Estimated by a model fitted to DFT

| formula | case | functional | binding energy of the +3 complex [eV] |
|---|---|---|---|
| monoclinic HfO2 | first-neighbour pair formed by C at an interstitial site and Lu occupying one Hf site | estimated HSE06 | 1.21 |